## Ag1 Bi1 S2 (space group R$\bar{3}$m), bismuth-on-silver antisite, growth conditions giving the lowest defect formation energy
ML-r²SCAN+rVV10 with HSE06 band edges results
remark: further charges may be stable
formation energy with the Fermi level at midgap: 0.3 eV

## Be1 P4 Si2 Zn1 (space group I$\bar{4}$), arsenic at the silicon position, growth conditions giving the lowest defect formation energy
ML-r²SCAN with HSE06 band edges results
remark: further charges may be stable
formation energy with the Fermi level at midgap: 0.9 eV

## CdTe (space group P63mc), interstitial H
an ML model of the study of a defect (r²SCAN, against HSE06's band edges) results
remark: further charges may be stable
defect formation energy E$_f$ (E$_F$ at midgap, most favorable chemical potentials): 2.0 eV

## Co2 Mg2 Mn1 Ni1 O12 Sr2 (space group P$\bar{1}$), interstitial cobalt, growth conditions giving the lowest defect formation energy
ML-r²SCAN with HSE06 band edges results
remark: further charges may be stable
formation energy with the Fermi level at midgap: 1.9 eV

## Cu2CdSiTe3Se (space group Cm), interstitial H, in the growth that favours it most
ML-r²SCAN+rVV10 with HSE06 band edges results
remark: further charges may be stable
formation energy with the Fermi level at midgap: 1.6 eV

## Bi2 O1 Se2 (space group P4/nmm), zinc at the bismuth position
an ML model of the study of a defect (r²SCAN+rVV10, against HSE06's band edges) results
remark: further charges may be stable
defect formation energy E$_f$ (E$_F$ at midgap, most favorable chemical potentials): 1.1 eV

## Cd5 O6 Zn1 (space group C2/m), hydrogen at an interstitial site
an ML model of the study of a defect (r²SCAN, against HSE06's band edges) results
remark: further charges may be stable
defect formation energy E$_f$ (E$_F$ at midgap, most favorable chemical potentials): -0.4 eV

## Ca5 Ga6 O14 (space group P2$_1$/c), manganese at the gallium position
an ML model of the study of a defect (r²SCAN, against HSE06's band edges) results
remark: further charges may be stable
defect formation energy E$_f$ (E$_F$ at midgap, most favorable chemical potentials): 0.9 eV